Surrogate-model predictions

beta-gallium oxide, complex of carbon at the gallium position and lithium at the gallium position
functional: estimated DFT-HSE06
binding energy of the complex (neutral pair from neutral constituents, isolated defects minus complex): 4.2 eV

alpha-quartz SiO2 (P3221), C on O's site next to Re on Si's site
functional: estimated DFT-HSE06
binding energy of the complex (C<sub>O</sub><sup>×</sup> + Re<sub>Si</sub><sup>×</sup> ⇌ (C<sub>O</sub>–Re<sub>Si</sub>)<sup>×</sup>, isolated defects minus complex): 3.24 eV

wurtzite GaN (P63mc), Mo on Ga's site next to Ta on Ga's site
functional: ML-estimated DFT-HSE06
remark: shallow levels aren't counted
(4+/5+) transition level above the valence band: 0.07 eV

SiGe (F-43m), interstitial beryllium diffusion, ordered zinc-blende, neutral
functional: ML-DFT-r2SCAN
migration barrier: 0.68 eV